Machine-learning estimates, not calculations

With ML-predicted HSE06, we obtain for As on O's site next to Cl on O's site in monoclinic ZrO2 [P21/c] (remark: shallow levels aren't counted) a +8/+6 transition level relative to the CBM (downward) of 4.5 eV.